Estimates for ideal, clean interfaces

Crystal & Method & Remark & Work of separation [J/m²] \\
\hline
Fm-3m Ag(100) on C2/c CaAl4O7(110) & estimated r2SCAN+rVV10 & this method failed a lab check: work of separation & 1.1 \\
TiSe$_2$(0001) on t-HfO$_2$(101) & estimated r2SCAN+rVV10 & this method failed a lab check: work of separation & 0.5 \\